crystal & space group & system & theory & remark & result \\
\hline
Al2WBr8 & C2/c & - & ML-r²SCAN+U+rVV10 & - & estimated direct band gap 2.75 eV \\
KYBa2F8 & I422 & - & ML-r²SCAN & - & hole effective mass along c 10.0 m₀ \\
Tl$_2$SiS$_3$ & No. 2 & hafnium-for-thallium substitution, at the chemical potential limit most favorable to the defect & ML-r²SCAN+rVV10 with HSE06 band edges & further charges may be stable & formation energy at the VBM for charge state +1 0.77 eV \\
Sr3PbCl4F4 & P4mm & - & ML-r²SCAN shifted to the HSE06 gap+SOC & - & η$_{max}$ of an ideal 0.5 μm thick solar cell (direct transitions only) 0.0 % \\
KAgF$_2$ & No. 166 & - & ML-r²SCAN & - & m* of holes parallel to the (001) plane 7.4 m₀ \\
Nb$_3$C & No. 182 & - & ML-r²SCAN & - & longitudinal sound velocity v$_L$ 6.32 km/s \\
CaAl$_2$Sn & No. 166 & - & ML-r²SCAN & - & ε$_2$^inter(1.25 eV) 30.6 \\
Ge$_{10}$F$_9$ClO$_3$ & No. 2 & - & ML-r²SCAN+SOC & - & valence-band spin-splitting coefficient α 0.0000 eV Å \\
CsCl(110) (Pm-3m)/BaSnO$_3$(100) (Pm-3m) & - & - & ML-r²SCAN+rVV10 with HSE06 band edges & - & conduction-band edge of the film above that of the substrate 3.25 eV \\
RbKNiS$_2$ & No. 44 & - & ML-r²SCAN+SOC & - & band gap E$_g$ including spin-orbit coupling (r2SCAN) 1.12 eV \\
F-43m ZnS(100) on Fm-3m NaBr(100), fit 2 & - & - & ML-r²SCAN+rVV10 & - & interfacial dipole 0.92 eV \\
Cu$_3$In & No. 139 & - & ML-r²SCAN & - & SOC-corrected cohesive energy 3.48 eV per atom \\
AgCdAsO4 & I-4 & - & ML-r²SCAN & - & sub-bandgap reflectance 0.092 \\
La$_3$In$_2$GaPd$_6$Se$_6$ & No. 11 & - & ML-r²SCAN & - & SOC-corrected cohesive energy 4.35 eV per atom \\
Mg$_2$Ti$_3$O$_8$ & No. 12 & - & ML-r²SCAN+U shifted to the HSE06 gap & - & direct-transition absorption onset at α = 10 × 10⁴ cm⁻¹ 4.73 eV \\
InS3I & Pmna & - & ML-r²SCAN+rVV10 & - & hole DOS mass m$_{dh}$ 3.11 m₀ \\